ML estimates for real and hypothetical materials:

ML-DFT (r2SCAN) run on Pr2Zn5Cu3Sn2(010) surface (space group Fmmm) finished: energy of oxygen adsorption with the regularized-restored SCAN (r²SCAN) functional = -1.67 eV
ML-HSE06 with spin–orbit coupling run on In0.5625Ga0.4375As0.5625P0.4375/GaSb0.25As0.75 heterojunction on GaAs(001) (remark: this method failed a lab check) finished: VBO (In0.5625Ga0.4375As0.5625P0.4375 − GaAs0.75Sb0.25) = -0.43 eV
ML-r2SCAN+rVV10 run on W2Si3As3TeS3 (space group P-6) finished: electron effective mass m* = 0.54 m_e
ML-r2SCAN+rVV10 run on amorphous Zr41S27Se32 (remark: a learned potential made the glass) finished: ΔEf = -1.45 eV/atom
ML-r2SCAN+rVV10 on a learned potential's paths run on LiCdAlTe3 (space group C2221), Li migration by the vacancy mechanism, charge: 3, path: the easiest finished: migration barrier = 0.67 eV
ML-r2SCAN+U run on CrN6H18I7(201) surface (space group C2/m) finished: E_surf = 0.11 J m-2
ML-r2SCAN+rVV10 run on Pnnm CaBr2(110) on P21/m Zn3Mo2O9(001) (remark: this method failed a lab check) finished: W_sep = 0.61 J m-2
ML-DFT (r2SCAN) run on YScSi6B8O27 (space group C2/c), (110) surface finished: E_surf = 0.92 J m-2